ML estimates (not simulated directly).

Calculations on the InGaSb (In fraction 0.5)/InGaSb (In fraction 0.6875) interface, strained to InP (001) with ML-HSE06 + spin-orbit coupling (remark: this method failed a lab check) yield a conduction band offset E_c(In₀.₆₈₇₅Ga₀.₃₁₂₅Sb) − E_c(In₀.₅Ga₀.₅Sb) of -0.12 eV.
With ML-HSE06 hybrid DFT, we obtain for a (213) slab of chalcopyrite-type ZnSnSb₂ (from the bulk band edges) an ionization energy of 4.65 eV.